Values estimated by a neural network for possibly hypothetical materials (not simulated directly):

When In2Ti2Co [C2/m] is calculated with ML-r2SCAN, the predicted band-gap energy is 0.0 eV.